Rough figures, taken from calculations and perturbed at random.

With approximate dielectric-dependent hybrid with spin–orbit coupling, the hole barrier from the first layer into the second for BaTiO3/KTa0.5Nb0.5O3 on BaTiO3(001) is about 0.18 eV.
At the approximate r2SCAN+rVV10 with HSE06 band edges level, the hole barrier from the lower sheet into the upper for PtSSe on Mo0.5W0.5S2 (remark: this method failed a lab check: barrier for holes) is 0.21 eV.
The lowest energy found relative to the nearest pair (charge -2, 4.21 Å apart) obtained with approximate DFT-r2SCAN for a complex of zirconium-site aluminum and oxygen-site nitrogen in HfZrO4 (Pc, monoclinic, ordered alloy) is -0.10 eV.
For Si on B's site next to a vacancy of N in h-BN (P63/mmc), the transition level below conduction band (+2/+1) expected from approximate DFT-HSE06 is about 4.1 eV.
For migration of the bromine interstitial in zinc-blende GaP (F-43m, cubic, q = +1), the migration barrier (in all three dimensions) expected from approximate DFT-HSE06 is about 0.87 eV.
The segregation energy from the bulk for B substituting for Si in plane 3 (site 4, 4 Si neighbors) at the a-Ti0.50Si0.50/Si interface, sample 14, according to approximate r2SCAN (VASP, relaxed, force limit: 0.01, k points: 4), is -0.59 eV.
The table lists the approximate DFT-HSE06 binding energy (positive if they attract) (between neutral defects) for C on O's site next to Y on Hf's site in HfZrO4 (Pc, an ordered alloy) as about 2.46 eV.
Going by approximate DFT-r2SCAN, the migration barrier (in all three dimensions) for migration of the hydrogen interstitial in 3C-SiC (F-43m, cubic, q = -1) (remark: The final single points moved r2SCAN's barrier by -0.21 eV, so it depends on the k-points, or on which electronic state a run finds; At the lowest form or the saddle a carrier is only weakly bound, and spreads over much of the supercell) should be 1.89 eV.
This section concerns tellurium substituted for germanium or silicon at the interface of Si0.75Ge0.25 grown on Si(110) (0.6·10¹⁴ at./cm²) (remark: the alloy is an ordered stand-in), whose segregation energy (from the interior of Si) in approximate DFT-r2SCAN is about -0.04 eV.
